These calculated values have been blurred a little, so none is exact

Compound  Case  Theory  Remark  Result
monoclinic HfO2  Mg at a Hf site paired with substitutional Nb on the Hf sublattice  approximate HSE06  the host may rearrange around Mg_Hf–Nb_Hf(+1)  location of ε(+1/-1) above the valence band edge 1.12 eV
4H-SiC  complex of Mg in place of one Si atom and a F_i interstitial  approximate HSE06  -  ε(0/-1) − E_V 1.17 eV